Surrogate-model predictions

SrSn(001) (Cmcm)/Ti2Se(010) (Pnnm)
functional: surrogate r2SCAN+rVV10
work of separation W_sep: 1.7 J m⁻²

In(001) (I4/mmm)/ZrO2(110) (Fm-3m)
functional: surrogate r2SCAN+rVV10
remark: this method failed a lab check: work of separation
work of separation W_sep: 0.78 J m⁻²

ThGe(100) (Fm-3m)/AuZn(100) (Pm-3m)
functional: surrogate r2SCAN+rVV10
work of separation W_sep: 2.39 J m⁻²

B13C2(01-12) (R-3m)/La3TaO7(100) (Cmcm)
functional: surrogate r2SCAN+rVV10
remark: this method failed a lab check: work of separation
work of separation W_sep: 1.85 J m⁻²

Sn(101) (I41/amd)/ScNiSb(110) (F-43m)
functional: surrogate r2SCAN+rVV10
remark: this method failed a lab check: work of separation
work of separation W_sep: 1.54 J m⁻²

IrGe(011) (Pnma)/InSe(0001) (R3m)
functional: surrogate r2SCAN+rVV10
remark: this method failed a lab check: work of separation
work of separation W_sep: 0.48 J m⁻²

ErMg(100) (Pm-3m)/ZrTe5(010) (Cmcm)
functional: surrogate r2SCAN+rVV10
work of separation W_sep: 2.29 J m⁻²

Nd2O2Te(103) (I4/mmm)/LaOF(100) (P4/nmm)
functional: surrogate r2SCAN+rVV10
work of separation W_sep: 0.99 J m⁻²

I4/mmm TaNi2(001) on P63mc GaN(10-10)
functional: surrogate r2SCAN+rVV10
remark: this method failed a lab check: work of separation
work of separation W_sep: 2.79 J m⁻²

P6/mmm TiB2(0001) on R-3m Sr2NBr(0001)
functional: surrogate r2SCAN+rVV10
remark: this method failed a lab check: work of separation
work of separation W_sep: 1.24 J m⁻²

V3Sb(100) (Pm-3n)/Y2Ti2O7(100) (Fd-3m)
functional: surrogate r2SCAN+rVV10
remark: this method failed a lab check: work of separation
work of separation W_sep: 1.97 J m⁻²

Ni3B(010) (Pnma)/Na(111) (Im-3m)
functional: surrogate r2SCAN+rVV10
work of separation W_sep: 1.76 J m⁻²

R-3m SnSb2Te4(0001) on Pnma MgB4(100)
functional: surrogate r2SCAN+rVV10
work of separation W_sep: 0.52 J m⁻²

TlErS2(0001) (R-3m)/MgBr2(0001) (P-3m1)
functional: surrogate r2SCAN+rVV10
work of separation W_sep: 0.17 J m⁻²

LiBr(100) (Fm-3m)/Cs2PtC2(10-10) (P-3m1)
functional: surrogate r2SCAN+rVV10
work of separation W_sep: 0.23 J m⁻²

Ni(111) bonded to BaSO4(100)
functional: surrogate r2SCAN+rVV10
remark: this method failed a lab check: a work of adhesion's change between two substrates
work of separation W_sep: 0.64 J m⁻²

P21/m Pt6Si5(001) on P63/mmc Os(0001)
functional: surrogate r2SCAN+rVV10
work of separation W_sep: 4.62 J m⁻²

Mo3Ge(100) (Pm-3n)/ThS2(011) (Pnma)
functional: surrogate r2SCAN+rVV10
remark: this method failed a lab check: work of separation
work of separation W_sep: 1.99 J m⁻²

V(111) (Im-3m)/Sr4P2O(101) (I4/mmm)
functional: surrogate r2SCAN+rVV10
remark: this method failed a lab check: work of separation
work of separation W_sep: 1.83 J m⁻²

ScTaO4(11-1) (P2/c)/LuTaO4(11-1) (P2/c)
functional: surrogate r2SCAN+rVV10
work of separation W_sep: 2.35 J m⁻²

Pnma Pt2Ge3(001) on I4/mmm TiGa3(112)
functional: surrogate r2SCAN+rVV10
work of separation W_sep: 2.26 J m⁻²

W(110) (Pm-3n)/Nb5Ge3(110) (I4/mcm)
functional: surrogate r2SCAN+rVV10
work of separation W_sep: 5.17 J m⁻²

RuAl(100) (Pm-3m)/TaIr3(100) (Pm-3m)
functional: surrogate r2SCAN+rVV10
work of separation W_sep: 6.32 J m⁻²

Fm-3m Ag(110) on P-3m1 Mg3Sb2(0001)
functional: surrogate r2SCAN+rVV10
remark: this method failed a lab check: work of separation
work of separation W_sep: 1.53 J m⁻²